{"compound": "Ba3YGa2O8", "space_group": "C2/m", "method": "ML-PBE0", "estimated VBM–CBM gap [eV]": 3.82}
{"compound": "K2LaUO6", "space_group": "Fm-3m", "method": "ML-HSE06 hybrid DFT", "estimated VBM–CBM gap [eV]": 3.43}
{"compound": "Ba5Ca3Mn5Ti3O24", "space_group": "P1", "method": "ML-HSE06 hybrid DFT", "estimated VBM–CBM gap [eV]": 2.52}
{"compound": "RbGaW2Br4F2", "space_group": "P4/mmm", "method": "ML-HSE06 hybrid DFT", "estimated VBM–CBM gap [eV]": 1.93}
{"compound": "Ca4Zn3Sn2Te8Se", "space_group": "Pm", "method": "ML-G0W0 with spin-orbit coupling", "estimated VBM–CBM gap [eV]": 1.27}
{"compound": "Cu3OF5", "space_group": "Pc", "method": "ML-HSE06 hybrid DFT", "estimated VBM–CBM gap [eV]": 1.70}
{"compound": "Ra3Ga2P4", "space_group": "C2/c", "method": "ML-HSE06 hybrid DFT", "estimated VBM–CBM gap [eV]": 1.66}
{"compound": "SrPtGa2", "space_group": "Cmcm", "method": "ML-HSE06 hybrid DFT", "estimated VBM–CBM gap [eV]": 0.00}